Machine-learning estimates, not calculations

With ML-estimated HSE06, we obtain for Ag replacing a Si atom next to substitutional N on the Si sublattice in diamond cubic Si a pair binding energy (Ag_Si(0) + N_Si(+1) → Ag_Si–N_Si(+1)) of 1.61 eV.
Calculations on the nearest-neighbour pair of the In_Sn substitutional defect and one Ge atom in place of a host Sn atom in litharge-type SnO with estimated HSE06 yield a neutral complex dissociation energy of 0.09 eV.
Calculations on the S_C substitutional defect in the first coordination shell of a single N atom replacing C in 3C-SiC (F-43m) with ML-HSE06 yield a binding energy (positive if they attract) (N_C(+1) + S_C(+2) + e⁻ → N_C–S_C(+2)) of -0.48 eV.
Calculations on a nearest-neighbor pair of a Li_i interstitial and a Mg_Cu substitution in cuprite Cu2O with estimated HSE06 yield a binding energy (positive if they attract) (Mg_Cu(0) + Li_i(0) → Mg_Cu–Li_i(0)) of 0.72 eV.